Surrogate-model predictions

zincite (ZnO), Ga-Zn pair (Ga_Zn–Zn_i); estimated DFT-HSE06 (remark: shallow levels aren't counted); charge-state transition level (3+/1+) referenced to the VBM 2.27 eV
rhombohedral LaAlO3 [R-3c], Mn on La's site next to Nb on Al's site; ML-estimated DFT-HSE06; binding energy Eb ((Mn_La–Nb_Al)²⁻ from Mn_La²⁻ + Nb_Al⁰, energy released on pairing) 0.82 eV
HfZrO4 [Pc], Ga-Te pair (Ga_Hf–Te_O), an ordered alloy; ML-estimated DFT-HSE06; binding energy Eb ((Ga_Hf–Te_O)¹⁻ from Ga_Hf¹⁻ + Te_O⁰, energy released on pairing) 1.29 eV
zinc blende InP, Ru diffusing interstitially, q=0; estimated DFT-r2SCAN; migration barrier 0.91 eV
diamond cubic Si, Zn-Mn pair (Zn_Si–Mn_i); ML-predicted DFT-HSE06; binding energy Eb ((Zn_Si–Mn_i)¹⁻ from Zn_Si²⁻ + Mn_i¹⁺, energy released on pairing) 1.5 eV
GeO2 [P3121], W migration by the interstitial mechanism, α-quartz, charge 0; surrogate DFT-r2SCAN; migration barrier 1.6 eV
monoclinic ZrO2, Mg-W pair (Mg_Zr–W_Zr); estimated DFT-HSE06 (remark: shallow levels aren't counted); acceptor ionization energy (0/1-) 3.4 eV
2H-AlN, P-Cr pair (P_Al–Cr_i); surrogate DFT-HSE06 (remark: shallow levels aren't counted); acceptor ionization energy (0/1-) 4.43 eV
hexagonal BN, Hf-Lu pair (Hf_B–Lu_B); surrogate DFT-HSE06 (remark: shallow levels aren't counted); charge-state transition level (0/1-) under the CBM 1.19 eV
periclase (MgO), Cl-Zn pair (Cl_O–Zn_Mg); estimated DFT-HSE06 (remark: shallow levels aren't counted); charge-state transition level (1+/0) referenced to the VBM 5.7 eV
monoclinic HfO2 [P21/c], Na on Hf's site next to interstitial N; surrogate DFT-HSE06; binding energy Eb (Fermi level in the middle of the gap, energy released on pairing) 1.23 eV
CdTe [F-43m], In migration by the interstitial mechanism, zinc-blende, charge +1; estimated DFT-r2SCAN; migration barrier 0.87 eV